Surrogate-model predictions

With estimated r²SCAN+rVV10, we obtain for I4/mmm Ca4Sb2O(001) on Fm-3m PbTe(100) a work of separation per unit area of 0.9 J/m².
With estimated r²SCAN+rVV10, we obtain for tetragonal ZrGeO4(112) with a tetragonal SnO2(110) overlayer a work of separation per unit area of 1.29 J/m².